Estimated by a model fitted to DFT

1. baddeleyite-type hafnia, Nb<sub>Hf</sub>–Ta<sub>Hf</sub>: estimated HSE06 (remark: shallow levels aren't counted) trap level E<sub>t</sub> − E<sub>v</sub> (1-/2-) 5.38 eV
2. tetragonal zirconium dioxide in P4<sub>2</sub>/nmc, no. 137, C<sub>i</sub> diffusion, 2- charge state: ML-estimated r²SCAN migration barrier 1.48 eV